Surrogate-model predictions

[ML-estimated hybrid DFT (HSE06)] HfO₂ [Pca2₁], (Be(Hf) + Zr(Hf)) complex: binding energy (positive if they attract) (between neutral defects) = 0.19 eV
[ML-hybrid DFT (HSE06)] 4H-SiC, (Re(C) + V(Si)) complex: binding energy (positive if they attract) (between neutral defects) = 7.03 eV